Estimated by a model fitted to DFT

monoclinic HfO2 (P21/c), nearest-neighbor pair of silicon at a hafnium site and a Be_Hf substitution; estimated HSE06 (remark: shallow levels aren't counted); +2/+1 ionization level above the VBM: 0.4 eV
zinc-blende GaAs, single Fe atom replacing Ga adjacent to N substituting for As; estimated HSE06; binding energy for E_F pinned at the conduction band's bottom: 0.36 eV
α-quartz SiO2, Cd on Si's site next to Mg on Si's site; ML-estimated HSE06; binding energy (positive if they attract) (between neutral defects): 3.23 eV
β-Si3N4 (P63/m), Ge_Si-Na_Si pair; estimated HSE06 (remark: shallow levels aren't counted); transition level for +1/0 relative to the VBM: 0.39 eV
h-BN (P63/mmc), complex of hafnium at a boron site and a tin atom occupying a boron site; ML-HSE06 (remark: shallow levels aren't counted); location of ε(0/-1) above the valence band edge: 4.59 eV
Hf0.5Zr0.5O2 in hafnia's polar orthorhombic form, with Hf and Zr in alternate (001) planes, Re at a site normally held by Hf and the Li_i defect side by side; ML-predicted HSE06 (remark: shallow levels aren't counted); thermodynamic -1/-2 level above the valence band: 4.78 eV
rhombohedral LaAlO3, interstitial Co in charge state +1; ML-r2SCAN; kinetic barrier to long-range diffusion: 1.93 eV
β-gallium(III) oxide (C2/m), complex of the vanadium interstitial and boron substituting for gallium; ML-estimated HSE06 hybrid DFT; binding energy for neutral defects (isolated defects minus complex): 0.8 eV
zinc-blende CdTe, Mn interstitial with charge +1; surrogate r2SCAN; activation energy for migration: 0.37 eV
rutile (TiO2), C on O's site next to Cl on O's site; ML-HSE06 (remark: shallow levels aren't counted); ε(+5/+1) referenced to the valence band edge: 2.57 eV
zircon-type HfSiO4, Cu_i-Cu_i complex; estimated HSE06; energy gain upon Cu_i(-1) + Cu_i(-1) → Cu_i–Cu_i(-2): 0.83 eV
romarchite (SnO), substitutional Sc on the Sn site directly beside an extra Cr atom between lattice sites; ML-predicted HSE06; binding energy (positive if they attract) (Fermi level at the valence band's top): 0.71 eV
MgO (Fm-3m), nearest-neighbor pair of S on the O site and a Mn_Mg substitution; surrogate HSE06 (remark: shallow levels aren't counted); E(0/-1) − E_VBM: 5.57 eV
θ-Al2O3, mobile interstitial Ag in charge state +2; ML-estimated r2SCAN; activation energy for migration: 0.53 eV
α-GaN, Cd on Ga's site next to Ga on N's site; ML-predicted HSE06; binding energy of the pair in charge state +4: 3.3 eV
4H-SiC, Cl on Si's site next to Si on C's site; ML-HSE06; defect-pair binding energy for Cl_Si(-2) + Si_C(0) → Cl_Si–Si_C(-2): 1.72 eV